Task: estimate the ML-HSE06 result for LaY$_{3}$Sc$_{4}$O$_{12}$ (space group Pc, monoclinic).
Answer: net magnetization 0.000 μB/atom